Estimates, from a fitted model

ML-estimated room-temperature thermal conductivity [W/m·K]:
KInCl₄: 1.08
LiY₀.₅₂Lu₀.₄₈F₄: 4.18
RbCo₂Br₅: 0.91
Sc₄CdSeS₆: 2.79
Cd₀.₇Be₀.₃Te (space group No. 216): 2.10
Rb₀.₅Cs₀.₅Br: 0.93
BeAl₁.₉₇Cr₀.₀₃O₄: 26.8
Rb₂Nb₂As₂S₁₁: 1.08
TbCo0.03Ni0.97Sb: 3.03
MgSiN2Yb0.02O0.0297S0.0003 (space group Pna21): 19.5
Te₃Ga₃Se: 1.43
Sc₆FeSe₂: 2.42
Ba₂HfSiO₆: 4.18
LiLaSe2: 1.71
Ba₂Sb₂O₇: 2.98
AlSn2F11: 3.02